compound, method, remark, Schottky barrier height for electrons [eV]
"cubic SiGe(110) with a cubic LaMg(100) overlayer, coincidence cell 2", ML-r2SCAN+rVV10 with HSE06 band edges, this method failed a lab check, 0.74
orthorhombic ScAlN₂(010) [wurtzite (10-10)] with a cubic CoGa(110) overlayer, ML-r2SCAN+rVV10 with HSE06 band edges, this method failed a lab check, 2.29
I4/mmm In(101) on F-43m TbNiSb(110), ML-r2SCAN+rVV10 with HSE06 band edges, this method failed a lab check; 4f levels left out, 0.14
tetragonal Tb₂O₂Te(103) with a hexagonal WC(112̄0) overlayer, ML-r2SCAN+rVV10 with HSE06 band edges, this method failed a lab check; 4f levels left out, 0.56
hexagonal CdS(101̄0) with a fcc Pb(100) overlayer, ML-r2SCAN+rVV10 with HSE06 band edges, this method failed a lab check, 0.37
tetragonal PbTiO₃(100) with an orthorhombic Ru₂Si(100) overlayer, ML-r2SCAN+rVV10 with HSE06 band edges, this method failed a lab check, 0.72
orthorhombic NdGaO₃(001) with a B2 ErMg(110) overlayer, ML-r2SCAN+rVV10 with HSE06 band edges, this method failed a lab check; 4f levels left out, 1.40
orthorhombic SrSi₆N₈(010) with a L21 Co₂FeAl(100) overlayer, ML-r2SCAN+rVV10 with HSE06 band edges, this method failed a lab check, 2.41
trigonal CdAs₂O₆(101̄1) with an orthorhombic Mo₂C(010) overlayer, ML-r2SCAN+rVV10 with HSE06 band edges, this method failed a lab check, 0.32
cubic K₂SnCl₆(111) with a cubic Fe(100) overlayer, ML-r2SCAN+rVV10 with HSE06 band edges, this method failed a lab check, 0.06
cubic PbTe(111) with a cubic LaRu₂(111) overlayer, ML-r2SCAN+rVV10 with HSE06 band edges, this method failed a lab check, -0.34
tetragonal LaCuOS(001) with an orthorhombic ZrGe₂(010) overlayer, ML-r2SCAN+rVV10 with HSE06 band edges, this method failed a lab check, 1.45
hexagonal AlN(101̄0) with a hexagonal Co(101̄0) overlayer, ML-r2SCAN+rVV10 with HSE06 band edges, this method failed a lab check, 3.03
orthorhombic BiInO₃(010) with a B2 YAg(100) overlayer, ML-r2SCAN+rVV10 with HSE06 band edges, this method failed a lab check, 1.37
R32 Ni3S2(10-11) on Fm-3m CaS(100), ML-r2SCAN+rVV10 with HSE06 band edges, this method failed a lab check, 1.66
P63/mmc Ti(10-11) on F-43m TiPtGe(110), ML-r2SCAN+rVV10 with HSE06 band edges, this method failed a lab check, 0.90